Learned estimates of DFT results for known or invented materials (not simulated directly):

Compound & Symmetry & Functional & Energy separation ΔE to the next valence band [eV] \\
\hline
HgSb4I2Br2 & C2/m & ML-r2SCAN+rVV10 & 0.718 \\
Ho1 O12 Si3 Y3 & P1, No. 1 & ML-r2SCAN & 0.037 \\
Ba1 Ca1 Mo2 O8 & I-4m2, No. 119 & ML-r2SCAN & 0.005 \\
Ba1 Cs1 Np2 O7 & I-43m, No. 217 & ML-r2SCAN & 0.045 \\
Cs3 Rb1 Te2 & P-4m2, No. 115 & ML-r2SCAN+rVV10 & 0.001 \\
scandium tellurate (Sc2TeO6) & P321, No. 150 & ML-r2SCAN & 0.000 \\
S5 Sc2 Sn1 & Pbam, No. 55 & ML-r2SCAN & 0.034 \\
Cl2 I2 Ta1 & Immm, No. 71 & ML-r2SCAN+rVV10 & 0.523 \\
rubidium trifluorozincate (RbZnF3) & C2/c, No. 15 & ML-r2SCAN & 0.003 \\
H28C12BrN2 & Pmc21, No. 26 & ML-r2SCAN+rVV10 & 0.002 \\
RbK(AsO3)2 & C2/c & ML-r2SCAN & 0.001 \\
Ca1 F10 Sr4 & I4/m, No. 87 & ML-r2SCAN & 0.002 \\
Cu2 P2 S11 Ti2 & Pnma, No. 62 & ML-r2SCAN+rVV10 & 0.000 \\
C7H17RbO10 & P21, No. 4 & ML-r2SCAN+rVV10 & 0.000 \\
AcYH2Cl4 & P-6m2 & ML-r2SCAN+rVV10 & 0.342 \\
As1 H1 O5 Rb4 & Pnma, No. 62 & ML-r2SCAN & 0.000 \\
I3 O1 V1 & Pnma, No. 62 & ML-r2SCAN+rVV10 & 0.003 \\
Fr4 O4 Ti1 & P21/c, No. 14 & ML-r2SCAN+rVV10 & 0.000 \\
Cs4Ag2SbP & Amm2 & ML-r2SCAN+rVV10 & 0.362 \\
Cs2PbZn2Se4 & C2/m & ML-r2SCAN+rVV10 & 0.747 \\
As4 O16 P1 Rb6 Sc1 & P2/m, No. 10 & ML-r2SCAN & 0.000 \\
H10 Ni1 O5 P1 Si7 & P-1, No. 2 & ML-r2SCAN+rVV10 & 0.410 \\
gadolinium digermanate (Gd2Ge2O7) & P43212, No. 96 & ML-r2SCAN & 0.000 \\
Ca4 Mg1 O12 Re2 & R3m, No. 160 & ML-r2SCAN & 0.008 \\